At the ML-r2SCAN with HSE06 band edges level, an aluminum substitutional on bismuth in DyBi₂O₄I (P4/mmm, tetragonal) (remark: further charges may be stable; 4f levels left out) shows a transition level ε(0/+1) measured from the VBM of 0.18 eV.

According to ML-r2SCAN+rVV10, amorphous Nb41Ti39Ta15Si5 oxide (remark: a learned potential made the glass) has a Young's modulus E of 88 GPa.

At the ML-r2SCAN level, a Co4Rh3(107) slab (#139) shows a WF of 4.90 eV.

At the ML-HSE06 level, a gallium vacancy (V_{Ga}) in Cr4GaLiS8 (#216) (remark: further charges may be stable) shows a transition level ε(0/+1) measured from the VBM of 0.56 eV.

At the ML-r2SCAN level, Tl solute in Mo at 800 K shows a GB segregation free energy of -1.33 eV.

At the ML-r2SCAN+rVV10 with HSE06 band edges level, a cubic copper(100) contact to tetragonal praseodymium oxytelluride (103) (remark: this method failed a lab check; 4f levels left out) shows an n-type Schottky barrier of 0.99 eV.

At the ML-r2SCAN level, C4Nb4Sc (#87) shows a modulus of elasticity in shear of 151 GPa.

According to ML-r2SCAN, ZnInNa4P4 (P1) has a modulus of elasticity in shear of 21.6 GPa.

According to ML-r2SCAN+rVV10, Ba18Te33S49 glass (at.%) (remark: a learned potential made the glass) has a Young's modulus E of 21.7 GPa.

According to ML-r2SCAN with HSE06 band edges, gallium on the zinc site (Ga_{Zn}) in stannite Ag2S4SnZn (in the growth that favours it most) (remark: further charges may be stable) has a defect formation enthalpy with the Fermi energy at midgap of 0.24 eV.

At the ML-r2SCAN level, a neutral magnesium vacancy (V_{Mg}) in Mg6SeTe5 (#12) (Mg-rich) shows a formation energy of 3.18 eV.

According to ML-r2SCAN+U, F6GaMg (#62) has an estimated energy band gap of 0.12 eV.

At the ML-r2SCAN+rVV10 level, C6H4CdTaO5P (#14) shows an estimated energy band gap of 3.27 eV.

According to an ML model of a dielectric-dependent hybrid with spin–orbit coupling, the junction between β-Al0.5In0.25Ga1.25O3 and β-AlGa0.75In0.25O3, pseudomorphic on β-Ga2O3(010) (remark: this method failed a lab check) has a CBO (second layer − the first layer) of 0.40 eV.

According to ML-r2SCAN, Pd6Rh2TeZn6 (#99) has a compression modulus of 157 GPa.

According to ML-r2SCAN+rVV10, orthorhombic silver thioarsenate (010) deposited on tetragonal diiron boride (101), coincidence cell 2 (remark: this method failed a lab check) has a work of separation of 2.13 J/m2.

According to ML-r2SCAN+rVV10, C12H8P8 (#2) has a hole effective mass of 2.41 mₑ.

At the ML-r2SCAN+rVV10 level, ZnO–Al2O3–In2O3 glass (72.6 mol% ZnO, 24.2 mol% Al2O3, 3.2 mol% In2O3) (remark: a learned potential made the glass) shows an energy of formation of -2.26 eV per atom.

At the ML-DD-r2SCANH with spin-orbit coupling level, In2MgS4 (#82) shows an estimated energy band gap of 3.69 eV.

According to ML-r2SCAN, crystalline MoSiC2 deposited on zirconia, interfacial oxygen 7 nm⁻² (remark: a learned potential made the glass; this method failed a lab check) has an effective metal work function of 4.09 eV.

At the ML-r2SCAN level, a neutral oxygen vacancy (V_{O}) in Ba2BiDyO6 (#225) (O-rich) shows a formation energy of 2.75 eV.

At the ML-r2SCAN level, an Au6CdEr3(010) slab (#11) shows a surface energy σ of 1.09 J/m2.

According to ML-r2SCAN+rVV10, the 1L-Bi2Se3/HfSiS interface has an unrelaxed work of separation W_sep of 0.30 J/m2.

According to ML-r2SCAN, Mg4Sn3Sr2Zn (#113) has a Drude plasma frequency of 3.21 eV.